Neural-network predictions for possibly hypothetical materials

Task: estimate the ML-r2SCAN+rVV10 with HSE06 band edges result for single-layer Sb$_{2}$Te$_{3}$ contacted by As(0001) (remark: this method failed a lab check).
Answer: electron barrier -0.11 eV

Q: What does ML-r2SCAN meta-GGA give for a neutral Y vacancy in LiSrYS3 (Pnma) (Y-rich)?
A: The formation energy is 9.54 eV.